These calculated values have been blurred a little, so none is exact

Formula & Space group & System & Method & Remark & Migration barrier for 3D percolation [eV] \\
\hline
rhombohedral lanthanum aluminum oxide & - & Sb interstitial migration, q = +1 & approximate r2SCAN & r2SCAN's barrier changed by -0.58 eV from the smaller supercell to the larger, so it may not be converged in the cell's size; The lowest form's or the saddle's largest moves, in the smaller cell and then in HSE06, add up to over 0.8 Å, so HSE06's value is less sure & 1.33 \\
Y2O3 & Ia-3 & N migration by the vacancy mechanism, bixbyite, on O's site, paired with a vacancy of O, charge -1 & approximate HSE06 & At the highest saddle the closed shell isn't the lowest electronic state & 2.7 \\
3C-carborundum & - & diffusion of Si-site Al via Si vacancies, q = -2, unpaired electrons: 3 & approximate r2SCAN & The lowest form has the vacancy as far from the guest as the definition allows, so they may repel, and be kept together only by the definition; If the spin changes on the way, to 1 unpaired electrons, the barrier in r2SCAN could be as low as 3.68 eV; If the spin changes on the way, to 1 unpaired electrons, the barrier in HSE06 could be as low as 3.61 eV & 4.12 \\
diamond-cubic carbon & - & Ge interstitial migration, q = 0, unpaired electrons: 2 & approximate r2SCAN & If the spin changes on the way, to 0 unpaired electrons, the barrier in r2SCAN could be as low as 7.22 eV, or lower if opposite spins part; If the spin changes on the way, to 0 unpaired electrons, the barrier in HSE06 could be as low as 7.20 eV, or lower if opposite spins part & 8.38 \\